Surrogate-model predictions

formula, theory, remark, result
Pm-3m FeCo(110) on Pm-3m CsPbF3(100), ML-r2SCAN+rVV10, this method failed a lab check: work of separation, separation work 0.86 J/m2
Sn(110) [I41/amd]/Au(100) [Fm-3m], ML-r2SCAN+rVV10, -, separation work 2.03 J/m2
TiAlN2(001) [P4/mmm] [rock salt (100)]/ZrS(001) [P4/nmm], ML-r2SCAN+rVV10, -, separation work 1.22 J/m2
GeO2(110) [P42/mnm]/HgCdO2(11-1) [C2/m], ML-r2SCAN+rVV10, -, separation work 1.2 J/m2
Co(10-10) [P63/mmc]/Ru4Si3(001) [Pnma], ML-r2SCAN+rVV10, -, separation work 4.83 J/m2
Im-3m Ta(110) on P42/mnm CrO2(110), ML-r2SCAN+rVV10, -, separation work 3.87 J/m2
TiC(100) [Fm-3m]/AlF3(01-12) [R-3c], ML-r2SCAN+rVV10, this method failed a lab check: work of separation, separation work 0.4 J/m2
Ce(001) on GeO2(0001) (quartz structure), ML-r2SCAN+rVV10, this method failed a lab check: a work of adhesion's change between two substrates, ideal work of separation (W_sep) 1 J/m2
NdMg2(111) [Fd-3m]/LaAlO3(10-14) [R-3c], ML-r2SCAN+rVV10, this method failed a lab check: work of separation, separation work 1.72 J/m2
MnPd(001) [P4/mmm]/ZrW2(100) [Fd-3m], ML-r2SCAN+rVV10, -, separation work 4.51 J/m2
P63/mmc Tl(10-10) on P-3m1 PdTe2(0001), ML-r2SCAN+rVV10, -, separation work 0.86 J/m2
SrMoO4(001) [I41/a]/GaP(100) [F-43m], ML-r2SCAN+rVV10, -, separation work 0.83 J/m2